Surrogate-model predictions

Crystal, Symmetry, System, Method, E_bind (positive = bound) for E_F at midgap [eV]
h-BN, P63/mmc, Sb on B's site next to interstitial H, estimated HSE06, 3.07
tetragonal SrTiO₃, I4/mcm, Ga_O-V_Sr associate, surrogate HSE06, 1.88